Machine-learning estimates for known or invented materials

Formula & Symmetry & Theory & Remark & Top optical phonon [cm⁻¹] \\
\hline
Si$_{2}$NbO$_{5}$N & P2$_{1}$/c, #14 & ML-DFT-HSE06 & without LO-TO splitting & 1198 \\
ScMn$_{3}$In$_{8}$SiC$_{2}$ & I$\bar{4}$2m, #121 & ML-DFT-r2SCAN & without LO-TO splitting & 665 \\
Cu$_{4}$ZrSe$_{4}$ & I$\bar{4}$2m, #121 & ML-DFT-r2SCAN & without LO-TO splitting & 290 \\
Sr$_{2}$AcLa$_{3}$O$_{8}$ & Cc, #9 & ML-DFT-r2SCAN & without LO-TO splitting & 514 \\
MgZnAl4O8 & Pmma & ML-DFT-r2SCAN & without LO-TO splitting & 818 \\
BiSb3Se6 & P21/m & ML-r²SCAN+rVV10 & without LO-TO splitting & 214 \\
AgHg$_{2}$AlSe$_{4}$ & I$\bar{4}$, #82 & ML-r²SCANh & without LO-TO splitting & 355 \\
Zr$_{3}$Zn$_{2}$SnHg$_{6}$O$_{16}$ & C2/c, #15 & ML-r²SCAN+rVV10 & without LO-TO splitting & 716 \\
ordered Hg$_{1.5}$Cd$_{0.5}$GaOF$_{3}$ & P$\bar{1}$, #2 & ML-HSEsol & without LO-TO splitting & 658 \\
NaC$_{3}$O$_{3}$N$_{3}$H$_{3}$Cl & R3m, #160 & ML-r²SCAN+rVV10 & without LO-TO splitting & 3258 \\
LiAlSeS & Cc & ML-r²SCANh & without LO-TO splitting & 453 \\
Ba$_{2}$BiWO$_{6}$ & R3, #146 & ML-r²SCAN+U & without LO-TO splitting & 749 \\
CaB$_{2}$S$_{4}$ & P2$_{1}$/c, #14 & ML-DFT-r2SCAN & without LO-TO splitting & 779 \\
Dy$_{2}$Fe$_{17}$C$_{3}$ & R$\bar{3}$m, #166 & ML-DFT-r2SCAN & without LO-TO splitting & 707 \\
La$_{4}$Bi$_{2}$O$_{9}$ & P1, #1 & ML-r²SCANh & without LO-TO splitting & 618 \\
Sr3Al10SiO20 & C2/m & ML-DFT-r2SCAN & without LO-TO splitting & 1016 \\